compound, symmetry, system, functional, remark, result
V₂Ni₃BiP₂O₁₂, "P2₁/c, no. 14", -, ML-r2SCAN+U, -, bulk elastic modulus 143 GPa
Au₃ScO₆, "C2/m, no. 12", -, ML-HSE06, -, predicted bandgap 2.38 eV
BiGaS₃, "R3c, no. 161", -, ML-r2SCAN, -, ΔH_f -0.54 eV per atom
Ba₂LiSrO₄, "P4/mmm, no. 123", -, ML-r2SCAN, -, r2SCAN-calculated ε_inf 4.48
TlV(SbO₄)₂F₂, "P1̄, no. 2", -, ML-r2SCAN+U and HSE06, -, ion-clamped dielectric constant 3.78
LaHgO2Cl, P21/m, -, ML-r2SCAN, -, m_h* 3.06 m0
Ga₂AlSb₃, "I4̄m2, no. 119", Ga-site Mg, ML-HSE06, further charges may be stable, (0/-) charge transition level above the VBM 0.01 eV
La₂Pd₁₂As₇, "P3̄, no. 147", (011̄2) facet, an ML model of the study of adsorption in HSE06 (starting from r2SCAN's structures), -, H adsorption energy (HSE06) -0.37 eV